Properties predicted by machine learning for possibly hypothetical materials (not calculations)

Ga(010)/monolayer WSe$_2$ | ML-r2SCAN+rVV10 | unrelaxed interfacial cleavage energy: 0.4 J m-2